Crystal & Symmetry & Case & Method & Result \\
\hline
MgAlV$_2$O$_7$ & Cc, monoclinic & - & ML-r2SCAN+rVV10, averaged at 300 K & avg. m$_h$* 10.3 m₀ \\
SrB$_2$S$_4$ & Fddd, orthorhombic & - & ML-r2SCAN & hole effective mass 1.15 m₀ \\
BaLaInS$_4$ & P2$_1$/m, monoclinic & - & ML-r2SCAN+rVV10 & hole effective mass 0.76 m₀ \\
K$_4$Nb$_{18}$O$_{47}$ & C2/m, monoclinic & - & ML-r2SCAN & hole effective mass 9.3 m₀ \\
NiPdO$_2$ & Pmna, orthorhombic & - & ML-r2SCAN & hole effective mass 1.32 m₀ \\
BiSb(PO$_4$)$_2$ & Pm, monoclinic & - & ML-r2SCAN+rVV10 & hole effective mass 2.05 m₀ \\
LiPdPaS$_3$ & Cmcm, orthorhombic & - & ML-r2SCAN+rVV10 & hole effective mass 1.40 m₀ \\
calcium orthostannate (Ca$_2$SnO$_4$) & I4/mmm, tetragonal & - & ML-r2SCAN & hole effective mass 1.61 m₀ \\
In$_7$AlP$_8$ & F$\bar{4}$3m, cubic & - & ML-r2SCAN+rVV10 & hole effective mass 0.56 m₀ \\
Fr$_4$Gd$_4$ZnSn$_3$S$_{12}$ & P4, tetragonal & carriers: both & ML-HSE06 with spin-orbit coupling where it matters, averaged at 300 K & direction-averaged hole mass from HSE06 0.72 m₀ \\
C$_5$H$_{12}$Cl$_2$N$_4$OZn & P$\bar{1}$, triclinic & - & ML-r2SCAN+rVV10 & hole effective mass 9.0 m₀ \\
Cu$_8$AsS$_2$NCl$_2$O$_2$ & P$\bar{1}$, triclinic & - & ML-r2SCAN+rVV10 & hole effective mass 1.94 m₀ \\
CsLiCeSe3 & P21/m & - & ML-r2SCAN+rVV10 & hole effective mass 3.5 m₀ \\
KCaIrH$_6$ & F$\bar{4}$3m, cubic & - & ML-r2SCAN & hole effective mass 29.1 m₀ \\
BaAu$_3$GaS$_4$ & C2/c, monoclinic & - & ML-r2SCAN & hole effective mass 0.65 m₀ \\
Mg$_2$CoTaN$_4$ & Pmn2$_1$, orthorhombic & - & ML-r2SCAN & hole effective mass 3.4 m₀ \\
wurtz-stannite Cu$_2$MgSiS$_4$ & - & - & an ML model of a calculation of effective masses (r2SCAN on HSE06+D3's structure, without spin-orbit coupling) & avg. m$_h$* 1.30 m₀ \\
Ca2TcN3 & P-1 & - & ML-r2SCAN & hole effective mass 2.47 m₀ \\
Pb$_2$AcPaS$_6$ & R3, rhombohedral & - & ML-r2SCAN+rVV10 & hole effective mass 1.57 m₀ \\
Y$_2$Sn$_3$Te$_6$ & R$\bar{3}$m, rhombohedral & - & ML-r2SCAN+rVV10 & hole effective mass 0.34 m₀ \\
NaMgScMoO6 & C2 & - & ML-r2SCAN & hole effective mass 4.8 m₀ \\
CsBeP & P$\bar{6}$m2, hexagonal & - & ML-r2SCAN & hole effective mass 0.56 m₀ \\
NaRbMnCl$_6$ & P312, trigonal & - & ML-r2SCAN+U+rVV10 & hole effective mass 10.6 m₀ \\
Ag2ZnCSeS3 & Cm & - & ML-HSE06 with spin-orbit coupling where it matters, averaged at 300 K, over all directions & direction-averaged hole mass from HSE06 0.90 m₀ \\